Estimates, from a fitted model

Columns: ML-estimated linear thermal expansion coefficient [10⁻⁶ K⁻¹]; ML-estimated Debye temperature [K]
EuBr2 (Pnma): 24 160
Mn3C10S2N10: 11 248
CrTe0.4O0.6: 9 284
TeI2O6: 21 236
AgSb(SiO3)2: 10 352
BaGa2SnS6: 11 251
Mg3CuSiN4: 7.8 653
Y0.2Lu0.8MnO3: 9 452